Estimates for ideal, clean interfaces

We ran estimated r2SCAN+rVV10 on tin monoxide (001) [P4/nmm] deposited on germanium selenide (001) [Pnma] and found that its work of separation is 0.35 J/m².
We ran estimated r2SCAN+rVV10 on thorium monotelluride (110) [Pm-3m] deposited on cobalt aluminate (110) [Fd-3m] (remark: this method failed a lab check: work of separation) and found that its work of separation is 2.03 J/m².
We ran estimated r2SCAN+rVV10 on P42/mnm MoO2(100) on I4/mmm NbGa3(001) and found that its work of separation is 1.99 J/m².
When MgPd(111) [Pm-3m] deposited on aluminum antimonide (111)A [F-43m] is calculated with estimated r2SCAN+rVV10 (remark: this method failed a lab check: work of separation), the work of separation is 2.48 J/m².
We ran estimated r2SCAN+rVV10 on F-43m ZnSe(111)B on P-3m1 Pr2O2S(0001) and found that its work of separation is 0.91 J/m².
We ran estimated r2SCAN+rVV10 on scandium digermanide (001) [Cmcm] deposited on strontium sulfide (100) [Fm-3m] (remark: this method failed a lab check: work of separation) and found that its work of separation is 0.62 J/m².
When Al(001) on GeO2(0001) (quartz structure) is calculated with estimated r2SCAN+rVV10 (remark: this method failed a lab check: a work of adhesion's change between two substrates), the work of separation is 0.27 J/m².
We ran estimated r2SCAN+rVV10 on P63/mcm Hf5Si3(0001) on Fm-3m Al(110) and found that its work of separation is 3.39 J/m².
When PmPo(100) [Fm-3m] deposited on MgSe2(100) [Pa-3] is calculated with estimated r2SCAN+rVV10 (remark: this method failed a lab check: work of separation), the work of separation is 1.06 J/m².
When diiron boride (001) [I4/mcm] deposited on Ru5Si3(010) [Pbam] is calculated with estimated r2SCAN+rVV10, the work of separation is 4.28 J/m².
When Cmcm YGe(001) on Pnma PdGe(101) is calculated with estimated r2SCAN+rVV10, the work of separation is 1.91 J/m².
We ran estimated r2SCAN+rVV10 on an iridium(111) coating on zirconium disilicide (001) (remark: this method has passed no lab check, and failed one on pairs that react) and found that its work of separation is 4.33 J/m².
When hafnium diselenide (0001) [P-3m1] deposited on magnesium antimonate (001) [P42/mnm] is calculated with estimated r2SCAN+rVV10, the work of separation is 0.32 J/m².
We ran estimated r2SCAN+rVV10 on ruthenium(10-11) [P63/mmc] deposited on TbMg(110) [Pm-3m] and found that its work of separation is 3.92 J/m².
We ran estimated r2SCAN+rVV10 on Im-3m Mo(100) on P-421m BaS3(001) (remark: this method failed a lab check: work of separation) and found that its work of separation is 3.44 J/m².
When R3m MoS2(0001) on R-3m RbLaO2(0001) is calculated with estimated r2SCAN+rVV10, the work of separation is 0.29 J/m².
When Nb3Si2(111) [P4/mbm] deposited on CuMnAs(001) [P4/nmm] is calculated with estimated r2SCAN+rVV10, the work of separation is 3.52 J/m².
We ran estimated r2SCAN+rVV10 on Pm-3m HoHg(110) on Pm-3m YPt3(110) and found that its work of separation is 3.87 J/m².
When Pm-3m TbHg(110) on P6/mmm ZrB2(11-20) is calculated with estimated r2SCAN+rVV10, the work of separation is 3.21 J/m².
When scandium diboride (11-20) [P6/mmm] deposited on AgLaOS(001) [P4/nmm] is calculated with estimated r2SCAN+rVV10 (remark: this method failed a lab check: work of separation), the work of separation is 2.33 J/m².
We ran estimated r2SCAN+rVV10 on MgAu(100) [Pm-3m] deposited on BaAg2(011) [Imma] and found that its work of separation is 1.58 J/m².
We ran estimated r2SCAN+rVV10 on yttrium fluoride (101) [Pnma] deposited on lithium sulfide (111) [Fm-3m] and found that its work of separation is 0.71 J/m².
We ran estimated r2SCAN+rVV10 on tantalum trisulfide (10-1) [P21/m] deposited on niobium pentoxide (111) [C2/c] (remark: this method failed a lab check: work of separation) and found that its work of separation is 0.31 J/m².
We ran estimated r2SCAN+rVV10 on P-6m2 WN(10-10) on Aem2 Bi2TeO5(100) (remark: this method failed a lab check: work of separation) and found that its work of separation is 0.7 J/m².